Note: every value here is a machine-learned estimate of the named method's result; none was calculated or measured. Some random noise has been added.

The estimated r2SCAN prediction for the relaxed work of separation (cost per unit area of detaching the film, with the impurity on the more favourable face) of a film of Sb(0001) on NaCl(001) (rock salt structure) with Cl at a dose of 5.6e14 cm^-2 at the interface (remark: not checked against measurements) is 0.12 J/m².
With exchange and correlation described by estimated HSE06, the binding energy (cost of moving the two defects far apart, all species neutral) for Cd at a site normally held by Si in the first coordination shell of Cu on the Si sublattice in SiO2 is 1.6 eV.
According to estimated r2SCAN+rVV10, the work of separation (relaxed separated slabs minus the joined interface, per unit area, with the impurity on its preferred side) for the Cr(110)/VSi-ended A15-type V3Si(001) boundary decorated with F impurities at 3.8e14 cm⁻² (remark: this method has passed no lab check, and failed one on pairs that react) equals 3.1 J/m².
When substitutional C next to the Y_Si substitutional defect in Si is treated with estimated HSE06, the pair binding strength (energy by which the neutral pair lies below its separate neutral constituents) is about 1.35 eV.
Checked the estimated HSE06 pair dissociation energy (energy needed to split the neutral pair into isolated neutral defects) for SiGe, ordered as zinc blende (the real alloy is random) with one Br atom in place of a host Si atom sitting right next to an extra Cr atom between lattice sites and got about 2.13 eV.
